compound & space group & case & functional & remark & result \\
\hline
SiI$_2$Br & P$\bar{1}$ & - & ML-r2SCAN+rVV10 & - & formation energy -0.54 eV atom⁻¹ \\
a-Ti-Se-As (17 at.% Se and 3 at.% As, balance Ti) & - & - & ML-r2SCAN+rVV10 & a learned potential made the glass & formation energy relative to the pure elements -0.45 eV atom⁻¹ \\
Ge$_3$PW$_6$ & P6$_3$mc & - & ML-DFT (r2SCAN) & - & α$_V$/3 at room temperature 6.7 ppm/°C \\
gadolinium disilicide contact on SiGe(110) & - & - & ML-r2SCAN with HSE06 band edges & this method failed a lab check; 4f levels left out & n-type Schottky barrier 0.87 eV \\
Nb$_2$SeO$_6$ & I4/mcm & - & ML-r2SCAN+U & - & α$_V$/3 at room temperature 6.7 ppm/°C \\
PbTiO$_3$ & P4mm & Si$_{\mathrm{Ti}}$ center & ML-r2SCAN with HSE06 band edges & further charges may be stable & E(0/−1) - E$_{VBM}$ 3.06 eV \\
Cr in Mo at 600 K & - & - & ML-DFT (r2SCAN) & - & free energy of grain boundary segregation -0.40 eV \\
a-C-Lu-H (34 at.% Lu and 22 at.% H, balance C, 2.452 g/cm3) & - & - & ML-r2SCAN+rVV10 & a learned potential made the glass & E 159 GPa \\
Ba$_2$La$_2$Sn$_6$Pd$_5$Rh$_5$ & Ibam & - & ML-DFT (r2SCAN) & - & bulk modulus K 88 GPa \\
niobium carbide contact on silicon(111) & - & - & ML-r2SCAN with HSE06 band edges & this method failed a lab check & n-type Schottky barrier 0.39 eV \\
CdZnSi2P4 & Pc & - & ML-DFT (r2SCAN) & - & modulus of rigidity 49 GPa \\
MgCo$_3$O(AsO$_4$)$_3$ & P$\bar{1}$ & - & ML-r2SCAN+U & - & valence-band hole effective mass 7.1 m_e \\